All results below come from a machine-learned surrogate that estimates what the named method would give; none is a calculation or measurement. Some random noise has been added.

The ML-predicted HSE06 value of the pair binding energy for neutral defects (positive if bound) for the Bi–Sb complex ($\mathrm{Bi_{O}}$–$\mathrm{Sb_{O}}$) in quartz-type GeO$_2$ is 0.5 eV.
ML-predicted HSE06 binding energy E<sub>b</sub> (positive if bound) for neutral pair from neutral constituents for a gold interstitial defect paired with an iron interstitial defect (Au<sub>i</sub>–Fe<sub>i</sub>) in zinc blende SiGe (F-43m, ordered arrangement of the alloy atoms): 0.9 eV.
System: Tl (0001) on TaSi₂ (101̄1) with 8.1 atoms of Cl per square nanometre between them (remark: not checked against measurements); functional: ML-predicted r2SCAN; relaxed separation energy per unit area: 0.45 J/m^2.
The value we adopt for the ML-predicted HSE06 interstitial binding energy (relative to the existing neutral cluster and a distant neutral interstitial, positive if bound) of interstitial Cl held at the Te2V complex in diamond cubic Si (Fd-3m) is 2.9 eV.
ML-predicted r2SCAN predicts the dopant segregation energy for substitutional Bi on the Si site at the junction of Ru and SiGe (001) (remark: an idealized interface) to be -0.6 eV.
Method: ML-predicted r2SCAN; property: segregation energy per atom (most stable interface position minus a position inside the semiconductor); structure: substitutional Bi sitting between the Zr₂Si film and the SiGe (001) surface (remark: an idealized interface); value: about -1.19 eV.
We consider the O interstitial attached to the vacancy-centred GeV cluster in Si-I, for which the ML-predicted HSE06 interstitial detachment energy (cost of moving the added interstitial far from the cluster, all species neutral) is 2.43 eV.
Based on ML-predicted r2SCAN, the relaxed film-substrate work of separation for Ag (111) on LaInO₃ (010) with 10.3 atoms/nm² of O between them (remark: not checked against measurements) is estimated at about 1.3 J/m^2.
For a defect pair of N on the Se site and an interstitial Fe atom in 2H-tungsten(IV) selenide, ML-predicted HSE06 gives the pairing energy (neutral pair from neutral constituents, > 0 is attractive) as 1.6 eV.
[ML-predicted r2SCAN+rVV10] The work of separation (relaxed separated slabs minus the joined interface, per unit area, with the impurity on its preferred side) for Rh (111) deposited over 6.1e14 atoms/cm² of O on IrO₂ (101) (remark: this method has passed no lab check, and failed one on pairs that react) is 2.0 J/m^2.
